Surrogate-model predictions for materials that may not exist (not simulated directly).

| Crystal | Symmetry | Case | Theory | Remark | Result |
|---|---|---|---|---|---|
| IrZr₂Si₂ | Pca2₁ | - | ML-r2SCAN | - | formation energy from the elements -1.07 eV per atom |
| amorphous Ge16Sb6Te69Se9 | - | - | ML-r2SCAN+D3 | a learned potential made the glass | formation energy per atom 0.05 eV per atom |
| ordered Sr₃.₅Ba₁.₅O | Cmmm | (010) surface plane | ML-r2SCAN | - | surface energy per unit area 0.29 J m-2 |
| AuFePa2 | Cmcm | - | ML-r2SCAN | - | bulk elastic modulus 126 GPa |
| SrGdP | P4/nmm | - | ML-r2SCAN+rVV10 | - | plasma energy 1.76 eV |
| trigonal Pr₂O₂S(0001)/orthorhombic IrSi(101) junction | - | - | ML-r2SCAN+rVV10 | this method failed a lab check | ideal work of separation 1.58 J m-2 |
| Ta₉V₄Fe₇GeMo₃ | P4/mmm | - | ML-r2SCAN | - | plasma energy 3.01 eV |
| Co₄Sr₃P₄ | Pmmm | (112) surface plane | ML-r2SCAN | - | H adsorption energy (r2SCAN) -0.79 eV |
| Zr₄SiGa₂As | P6̄m2 | - | ML-r2SCAN | - | plasma energy 3.12 eV |
| Cu₂Ga₃Cd₃BaF₂₁ | C2/c | - | ML-HSE06 | - | estimated Eg 5.01 eV |
| CuZn(110)/monolayer MoTe₂ | - | - | ML-r2SCAN+rVV10 with HSE06 band edges | this method failed a lab check | n-type SBH 0.49 eV |
| Ti₃Sr₂O₈ | P6₃mc | - | ML-HSE06 | - | estimated Eg 4.21 eV |